Machine-learning estimates, not calculations

We ran ML-HSE06 on the Ta_Ga-Zn_Ga pair in CuAu-I ordered InGaAs2 (an ordered alloy) and found that its defect-pair binding energy for Ta_Ga(+1) + Zn_Ga(-1) → Ta_Ga–Zn_Ga(0) is 0.32 eV.
We ran surrogate HSE06 on F on the O sublattice with K on the Hf sublattice as its nearest neighbour in HfZrO4 (Pc) (an ordered alloy) and found that its binding energy with pair and constituents neutral is 5.05 eV.
We ran ML-predicted HSE06 on an extra, interstitial N atom paired with an extra, interstitial N atom in m-ZrO2 and found that its binding energy of the +4 complex is 0.36 eV.
When the C_Si-Cu_i complex in 4H-SiC is calculated with ML-estimated HSE06, the binding energy (positive if they attract) (C_Si(0) + Cu_i(-1) → C_Si–Cu_i(-1)) is 1.47 eV.
When the Sn_Al-Mn_i pair in alpha-Al2O3 is calculated with ML-HSE06, the charge-neutral pair binding energy is 1.34 eV.
When a complex of cadmium replacing a zinc atom and an oxygen vacancy in wurtzite ZnO (P63mc) is calculated with estimated HSE06, the binding energy (Fermi level at the conduction band's bottom) is 0.52 eV.
When the nearest-neighbour pair of one N atom in an interstitial position and an interstitial O atom in diamond is calculated with surrogate HSE06, the fixed-charge binding energy (q = 0) is 2.36 eV.
When the complex formed by vanadium in an interstitial position and a B dopant on a Ga site in GaN is calculated with ML-predicted HSE06, the binding energy (positive if they attract) (B_Ga(0) + vanadium_i(+2) → B_Ga–vanadium_i(+2)) is 1.22 eV.
We ran ML-predicted HSE06 on Ga in place of one Si atom next to a N interstitial in silicon and found that its binding energy (positive if they attract) (between neutral defects) is 1.43 eV.
When a single Re atom replacing In and the V_In defect side by side in zinc-blende InP is calculated with ML-HSE06, the binding energy of the pair in charge state 0 is 1.23 eV.
When Be at a Mg site paired with interstitial H in MgO (Fm-3m) is calculated with ML-HSE06, the energy lowering upon pairing, Be_Mg(0) + H_i(+1) → Be_Mg–H_i(+1) is 1.17 eV.
We ran surrogate HSE06 on the Ba_In-Lu_Ga pair in InGaZnO4 (P2/m) (an ordered alloy) and found that its binding energy (positive if they attract) (Ba_In(+1) + Lu_Ga(0) → Ba_In–Lu_Ga(+1)) is 0.16 eV.
When In on the Sn sublattice directly beside the B_Sn substitutional defect in rutile SnO2 is calculated with ML-estimated HSE06, the neutral binding energy is 1.16 eV.
When a nearest-neighbor pair of a Co_i interstitial and carbon replacing a nitrogen atom in BN (F-43m) is calculated with estimated HSE06, the neutral binding energy is 5.3 eV.
We ran estimated HSE06 on Y on Ga's site next to interstitial O in zinc-blende GaAs (F-43m) and found that its binding energy for all-neutral constituents is 0.32 eV.
When Zr on Hf's site next to a vacancy of Si in HfSiO4 (I41/amd) is calculated with ML-estimated HSE06, the binding energy (positive if they attract) (between neutral defects) is 0.25 eV.
We ran estimated HSE06 on B at a Hf site paired with a P_O substitution in HfO2 (Pca21) and found that its binding energy (positive if they attract) (B_Hf(-3) + P_O(-1) → B_Hf–P_O(-4)) is 0.66 eV.
We ran surrogate HSE06 on the first-neighbour pair formed by Hf at a site normally held by Si and substitutional Se on the O site in alpha-quartz SiO2 (P3221) and found that its association energy for Hf_Si(0) + Se_O(+1) → Hf_Si–Se_O(+1) is 0.7 eV.
We ran ML-predicted HSE06 on Sb on Ge's site next to interstitial Cu in germanium and found that its complex binding energy, Sb_Ge(+1) + Cu_i(+1) → Sb_Ge–Cu_i(+2) is -0.32 eV.
We ran ML-predicted HSE06 on gallium in place of one antimony atom paired with a Sc_Ga substitution in zinc-blende GaSb and found that its pair binding energy (Ga_Sb(-2) + Sc_Ga(0) → Ga_Sb–Sc_Ga(-2)) is 0.14 eV.
We ran ML-HSE06 on the V_Ga-Mn_i pair in zinc-blende GaP (F-43m) and found that its binding energy (positive if they attract) (between neutral defects) is 3.45 eV.
When one N atom in an interstitial position directly beside Cu occupying one Ce site in ceria (CeO2) (Fm-3m) is calculated with ML-estimated HSE06, the complex binding energy for total charge -3 is 1.06 eV.
When Se on N's site next to interstitial Ni in 2H-AlN is calculated with estimated HSE06, the neutral-state association energy is 0.76 eV.
When the Mg_Y substitutional defect directly beside substitutional Hf on the Y site in C-type Y2O3 is calculated with ML-predicted HSE06, the energy released by the reaction Hf_Y(0) + Mg_Y(-1) → Hf_Y–Mg_Y(-1) is 0.17 eV.
When the Mg_La-Sb_La pair in hexagonal La2O3 (P-3m1) is calculated with estimated HSE06, the reaction energy gain for Mg_La(0) + Sb_La(+2) → Mg_La–Sb_La(+2) is 0.38 eV.
When Ag substituting for W with an extra Cu atom between lattice sites as its nearest neighbour in 2H-WS2 is calculated with ML-predicted HSE06, the pair binding energy for a Fermi level at the conduction band's bottom is 1.3 eV.
When Sn on In's site next to interstitial vanadium (V, which isn't a vacancy) in bixbyite In2O3 (Ia-3) is calculated with surrogate hybrid DFT (HSE06), the binding energy (positive if they attract) (between neutral defects) is -0.28 eV.
When Cl on S's site next to interstitial vanadium (V, which isn't a vacancy) in 2H-MoS2 (P63/mmc) is calculated with ML-predicted hybrid DFT (HSE06), the binding energy Eb (isolated defects minus complex) for Fermi level in the middle of the gap is 0.02 eV.
We ran ML-predicted HSE06 on a complex of boron at a silicon site and a sodium atom at an interstitial site in beta-Si3N4 (P63/m) and found that its energy gain upon B_Si(-1) + Na_i(-1) → B_Si–Na_i(-2) is -0.03 eV.
We ran estimated HSE06 on the Li_Zr-Sc_Zr complex in zircon-type ZrSiO4 and found that its binding energy when E_F lies at the valence band's top is 0.33 eV.
We ran ML-HSE06 on a nearest-neighbor pair of a Li_Be substitution and Cl on the O site in wurtzite BeO and found that its binding energy (positive if they attract) (between neutral defects) is 9.12 eV.
When a complex of copper at a gallium site and a nitrogen atom occupying an oxygen site in beta-Ga2O3 (C2/m) is calculated with ML-HSE06, the energy gain upon Cu_Ga(0) + N_O(+2) → Cu_Ga–N_O(+2) is 2.16 eV.